Q: What does ML-r²SCAN give for hexagonal Y₃Rh₂NiZn₃ (P6̄2m, #189)?
A: The ε_2 at 633 nm is 19.4.

Q: What does ML-r²SCAN give for orthorhombic Ca₂MnIrN₂ (Pmmm, #47)?
A: The interband part of Im ε(ω) at a photon energy of 5 eV is 4.38.

Q: What does ML-r2SCAN+rVV10 give for the interface between Rh(111) and monazite-structured LaPO₄(001) (remark: this method failed a lab check)?
A: The work of adhesion (limited to the metal's work of cohesion) is 0.94 J/m².

Q: What does ML-r²SCAN give for tetragonal YbNi₂B₂ (I4/mmm, #139)?
A: The interband part of Im ε(ω) at a photon energy of 0.5 eV is 77.

Q: What does ML-r²SCAN give for rhombohedral La₆NiGeIrAu (R3̄, #148)?
A: The intensity reflection coefficient at 450 nm is 45.5 %.

Q: What does ML-r2SCAN+rVV10 give for rhombohedral Sb₂Te₂S (R3̄m, #166)?
A: The slope of E_g versus pressure is -147 meV/GPa.

Task: estimate the ML-r2SCAN + spin-orbit coupling result for triclinic S₁₇H₁₄O₇ (P1̄, #2).
Answer: k-linear conduction-band spin-splitting coefficient 0.0000 eV Å

Q: What does ML-r²SCAN give for ZrPt2Au (I-4m2)?
A: The ε_2 at 633 nm is 24.1.

Q: What does ML-r2SCAN+rVV10 give for cubic CaLa₆Te₇Pd₂ (P4̄3m, #215)?
A: The plasmonic quality factor −ε_1/ε_2 at 633 nm is 0.00.

Q: What does ML-r²SCAN give for the orthorhombic TiV₂Sb(100) surface (Ama2, #40)?
A: The isotropic surface stress f (tensile positive) is 1.53 N/m.

Task: estimate the ML-r²SCAN result for Na2AlH4Ir (P-42m).
Answer: splitting between the lowest and second-lowest conduction bands 1.13 eV

Q: What does ML-r2SCAN+rVV10 shifted to the HSE06 gap give for triclinic CdMoH₁₅C₁₇ (P1̄, #2)?
A: The predicted absorption onset relative to the band gap is 0.073 eV.

Q: What does ML-r²SCAN give for tetragonal Mg₂Ga₄Si (I4/mmm, #139)?
A: The ħω of the lowest plasmon is 14.2 eV.

Task: estimate the ML-r²SCAN result for trigonal Ac₃Zn₂Si₆Sn (P3̄1m, #162).
Answer: density of states at the Fermi energy 0.322 per eV per atom

Task: estimate the ML-r²SCAN result for tetragonal Sc₆Ga₄W₁₀C₁₅ (I4₁/a, #88).
Answer: longitudinal sound velocity 6.33 km/s

Task: estimate the ML-r2SCAN with HSE06 band edges result for WRh₃ on an InP(110) substrate (remark: this method failed a lab check).
Answer: hole barrier height 0.97 eV

Q: What does ML-r²SCAN give for ZrNi4Ga2Au (R-3m)?
A: The density of states at the Fermi energy is 0.538 per eV per atom.

Task: estimate the ML-r2SCAN+U result for monoclinic Mn₃Bi₃Sb₂RuO₁₈ (C2, #5) (T = 300 K).
Answer: percent 4-phonon contribution to τ⁻¹ of heat-carrying phonons 8.1

Task: estimate the ML-r²SCAN result for orthorhombic ordered Y₆Mg₀.₅Zn₁.₅Ag₃Au₅ (Imm2, #44).
Answer: intensity reflection coefficient at 633 nm 57.6 %

Task: estimate the ML-r2SCAN+U, of the electrons alone, at long wavelengths result for tetragonal Ni₂Np₇O₁₆ (P4₂/m, #84).
Answer: linear birefringence 0.047

Task: estimate the ML-r2SCAN+rVV10 and r2SCAN result for orthorhombic Na₃Ca₃GaP₄ (I222, #23).
Answer: hole–LO-phonon Fröhlich coupling α_h 1.29

Task: estimate the ML-r2SCAN+rVV10 shifted to the HSE06 gap result for triclinic Ca₃Ge₄Te₆Se₂ (P1, #1).
Answer: birefringence Δn at long wavelengths 0.47

Q: What does ML-r2SCAN+rVV10 shifted to the HSE06 gap give for Zn2InBr5 (P21/c)?
A: The direct absorption onset at α = 1 μm⁻¹ is 4.12 eV.

Q: What does ML-r2SCAN+rVV10 give for TlCuAgSe3 (P21/m)?
A: The wavelength of the dip in reflectivity is 559 nm.